A fitted model's guesses:

ML-PBEsol run on PtSnS3 [R3m, rhombohedral], (01-15) face finished: work function = 5.2 eV
ML-r2SCAN+rVV10 run on Ru2ZnCa [P6_3/mmc, hexagonal], (10-10) face finished: work function = 3.2 eV